Estimates, from a fitted model

For each compound: ML-estimated band gap [electronvolts]; ML-estimated formation enthalpy [eV per atom]; ML-estimated static dielectric constant ε_s; ML-estimated bulk modulus K [GPa]; ML-estimated atomic volume [Å³]
B0.64In0.13Ga0.23N0.5As0.5 | 1.49 -0.30 11.4 90 14.66
In0.11Ga1.89HgSe4 | 1.91 -0.61 12.6 40 25.4
Ca2MnReTe6 | 0.17 -0.78 19.2 41 28.5
Bi0.7Dy0.3PO4 | 4.17 -2.4 18.4 77 13.29
NaBi(SO4)2 | 4.00 -1.6 18.6 47 13.11
Cd0.9Mn0.1As2 | 0.94 -0.09 18.5 49 24.4
CdTl2GeSe4 | 1.46 -0.46 22.3 26 27.1
Hg4Ag3P2 | 0.68 -0.01 20.4 60 20.7
Eu3TePCl10 | 2.84 -2.0 7.1 26 27.3
ZnHgS2 | 1.71 -0.59 13.0 65 22.2
Nd0.85Pr0.15BV2O8 | 3.21 -2.8 11.0 100 12.91
Ge0.73Ba0.27Se | 1.65 -0.8 18.5 33 27.4
CrAg2SO6 (P2_1/c, No. 14) | 2.42 -1.3 10.0 64 12.68
Fe(PO2)2 | 3.01 -1.9 7.0 56 12.93
RbZn2BI2O3 | 5.34 -1.8 5.3 25 25.2
HfBr4 | 4.01 -1.6 6.0 12 32.7